Surrogate-model predictions

Task: estimate the ML-predicted HSE06 result for a single Si vacancy immediately neighbouring an extra Ni atom between lattice sites in diamond cubic Si (Fd-3m) (remark: shallow levels aren't counted).
Answer: transition level below conduction band (+1/0) 1.03 eV

Q: What does estimated HSE06 give for a lanthanum atom occupying a hafnium site beside gallium substituting for zirconium in HfZrO4 (Pc) (an ordered alloy) (remark: shallow levels aren't counted)?
A: The ε(+2/+1) measured down from the conduction band edge is 5.12 eV.

Q: What does ML-predicted HSE06 give for the Cd_Si-Ge_Si pair in 4H-SiC (P63mc) (remark: shallow levels aren't counted)?
A: The 0/-1 level below the conduction band minimum is 2.51 eV.

Task: estimate the ML-estimated HSE06 result for the nearest-neighbour configuration of the P vacancy and a single Na interstitial in zinc-blende GaP (remark: shallow levels aren't counted).
Answer: charge transition level (+2/0) below the conduction band minimum 1.43 eV

Task: estimate the ML-estimated HSE06 result for one Nb atom in place of a host Zr atom directly beside an interstitial Be atom in monoclinic ZrO2 (remark: shallow levels aren't counted).
Answer: charge transition level (+2/+1) below the conduction band minimum 1.52 eV

Task: estimate the ML-predicted HSE06 result for the complex formed by a substitutional silicon dopant and vanadium in an interstitial position in diamond (carbon) (remark: shallow levels aren't counted).
Answer: (+1/0) defect level below the bottom of the conduction band 1.81 eV

Q: What does surrogate HSE06 give for Si at a site normally held by F with substitutional Se on the F site as its nearest neighbour in cubic CaF2 (remark: shallow levels aren't counted)?
A: The energy of the +4/+2 transition below the conduction band bottom is 5.4 eV.

Task: estimate the surrogate HSE06 result for the C_O-Fe_Al complex in α-Al2O3 (remark: shallow levels aren't counted).
Answer: energy of the -2/-3 transition below the conduction band bottom 2.22 eV